Estimated by a model fitted to DFT

ML-predicted r2SCAN+rVV10 gives face-centered cubic Au(110)/orthorhombic Ba₂ZnSb₂(010) (remark: this method failed a lab check: work of separation) a work of separation of 1.5 J/m².
ML-predicted r2SCAN+rVV10 predicts that cubic Li₂Se(110)/rhombohedral RbTbSe₂(10-14) has a work of separation of 0.5 J/m².
ML-predicted r2SCAN+rVV10 gives the Ce(001)/Ta₂C(0001) interface (remark: this method has passed no lab check, and failed one on pairs that react) a work of separation of 3.5 J/m².
ML-predicted r2SCAN+rVV10 predicts that CaFe2O4-type SrY₂O₄(100)/rhombohedral NaHoS₂(0001) has a work of separation of 0.9 J/m².
ML-predicted r2SCAN+rVV10 predicts that hexagonal YSi₂(11-20)/trigonal Co₂AlSi₂(0001) has a work of separation of 2.4 J/m².
ML-predicted r2SCAN+rVV10 predicts that R-3m RbDyS2(11-20) on P63/mmc CaIn2P2(0001) has a work of separation of 1.1 J/m².
ML-predicted r2SCAN+rVV10 gives face-centered cubic Pt(111)/cubic NbC(100) a work of separation of 3.2 J/m².
ML-predicted r2SCAN+rVV10 predicts that cubic FeSi(100)/orthorhombic YF₃(010) has a work of separation of 0.7 J/m².